Estimates, from a fitted model

# ML-estimated formation enthalpy per atom [eV/at.]; ML-estimated bulk modulus [GPa]
SeP₂Te₆ 0.01 23.6
Zn₃Fe₂Si₃O₁₂ -2.41 165
KIBr₂ -1.09 10.0
RuGe₂ -0.27 169
KPrCl4 -2.58 26.1
LiS -1.14 31.8
Zr₃Dy₅N₉ -1.92 173
Nb₂Ba₂O₇ -3.18 94
ZnTiN2 (Fm-3m) -1.01 187
Zn₂Si₃O₈ -2.74 173
Ge₃P₂Br₂₂ -0.54 9.5
monoclinic Hf₆C₅O (C2/m, #12) -1.45 245
TiRb₂F₆ -3.44 24.2
CsCa0.96Tm0.04Cl3 -2.67 24.4
C₄O₇ -1.22 6.2
PtI₂Br₂ -0.29 20.2